ML-r2SCAN with HSE06 band edges predicts that the Y–3C-SiC (100) interface (remark: this method failed a lab check) has an electron Schottky barrier of 0.42 eV.
ML-DFT-r2SCAN gives triclinic Ti<sub>16</sub>Bi<sub>7</sub>LuO<sub>44</sub> in P1 a directionally averaged lattice thermal conductivity κ<sub>l</sub> at 300 K for a monoisotopic composition (Peierls–Boltzmann equation, r2SCAN) of 1.65 W/mK.